Estimated by a model fitted to DFT

## β-Ga₂O₃, Li incorporated on the Ga sublattice adjacent to Mo incorporated on the Ga sublattice
ML-predicted HSE06 hybrid DFT results
remark: shallow levels aren't counted
transition level below conduction band (+2/+1): 3.39 eV

## wurtzite ZnO, As incorporated on the O sublattice adjacent to Mg incorporated on the Zn sublattice
surrogate HSE06 hybrid DFT results
remark: shallow levels aren't counted
transition level below conduction band (+3/+2): 2.21 eV